Q: What does ML-r2SCAN with HSE06 band edges give for a Hf3Ge2/GaAs(110) Schottky junction (remark: this method failed a lab check)?
A: The electron barrier is 0.5 eV.

Q: What does ML-r2SCAN+U+rVV10 give for K3U4In2TeO18 (P1, No. 1)?
A: The estimated band gap is 1.4 eV.

Q: What does ML-r2SCAN+rVV10 give for Cmc21 BaZnF4(010) on R-3m KLaTe2(10-11) (remark: this method failed a lab check)?
A: The work of separation is 0.5 J/m².

Q: What does ML-r2SCAN meta-GGA give for Hf4Mn2AlSnGe2 (P3m1, No. 156)?
A: The bulk modulus is 113 GPa.

Q: What does ML-r2SCAN meta-GGA give for an AgTa2O6(010) slab (C2/m, No. 12) (from the bulk band edges)?
A: The ionization energy is 6.6 eV.

Task: estimate the ML-r2SCAN+U result for an yttrium molybdate(011) slab (Pna21, No. 33).
Answer: ionization energy 7.7 eV

Q: What does ML-r2SCAN+rVV10 with HSE06 band edges give for the R-3m NaRhO2(0001)/P63/mmc MoTe2(0001) interface, lattice match 2?
A: The valence offset (film less substrate) is -0.2 eV.

Q: What does ML-r2SCAN meta-GGA give for a pair of Y_W and W_Y antisite defects in Y3W (Fm-3m, No. 225) (charge: 0)?
A: The energy to exchange two nearby atoms is 1.1 eV.